Output of a DFT surrogate for materials that may not exist (not simulated directly)

When Fr₃AuBi₂O₆ in P-3m1, trigonal is calculated with ML-r2SCAN + spin-orbit coupling, the coefficient α of the SOC-induced valence-band spin splitting is 0.000 eV Å.

When YTl₇F₁₂ in Fd-3m, cubic is calculated with ML-r2SCAN, the estimated band-gap deformation potential dE_g/d ln V is 3.6 eV.